{"compound": "VLa2LiO6", "space_group": "P-1", "system": "temperature: 300 K", "method": "ML-r2SCAN", "lattice thermal conductivity κl in the absence of isotopic disorder [W m-1 K-1]": 4.1}
{"compound": "SnHgNa2Te2S2", "space_group": "Fmm2", "system": "temperature: 300 K", "method": "ML-r²SCAN+rVV10", "lattice thermal conductivity κl in the absence of isotopic disorder [W m-1 K-1]": 0.48}
{"compound": "BaZnAs2O7", "space_group": "Cmc21", "system": "at 300 K", "method": "ML-r2SCAN", "lattice thermal conductivity κl in the absence of isotopic disorder [W m-1 K-1]": 1.68}
{"compound": "Ba6LiCuSn3Te", "space_group": "P1", "method": "ML-r2SCAN", "isotropic average of the lattice thermal conductivity tensor at 300 K without isotopic disorder (phonon Boltzmann equation, r2SCAN meta-GGA) [W m-1 K-1]": 0.73}